Properties predicted by machine learning for real and hypothetical materials (not calculations)

- Na₂Zr₃TiCuS₈ (I-4, No. 82): ML-DFT-r2SCAN ρ(300 K) 129 μΩ-cm
- Hf3Fe7Pd14 (Imm2): ML-DFT-r2SCAN bulk modulus B 175 GPa
- Sc₁₂Mg₃Hf (001) (P4/mmm, No. 123): ML-DFT-r2SCAN surface energy 1.13 J/m^2
- Ba₃PdAl₁₀O₂₀ (C2/m, No. 12): ML-DFT-r2SCAN hole eff. mass 4.3 m_e
- Ti₄N₃ (R-3m, No. 166): ML-rev-vdW-DF2 estimated VBM–CBM gap 0.00 eV
- non-crystalline Ge₂₉Sb₁₇S₅₄ (at.%): ML-DFT-r2SCAN (remark: a learned potential made the glass) static k value 15.5
- ScRh on InP(001): ML-DFT-r2SCAN interface energy E_int 0.15 J/m^2
- Nd₃Pt₂Sn₄ (C2/m, No. 12): ML-DFT-r2SCAN ω_p 2.82 eV